Neural-network predictions for known or invented materials (not first-principles results):

We ran ML-DD-r2SCANH with spin-orbit coupling on Sr2Ge3SiO10 (space group P21) and found that its offset of the lowest direct gap above the band gap computed with DD-r²SCANH is 0.043 eV.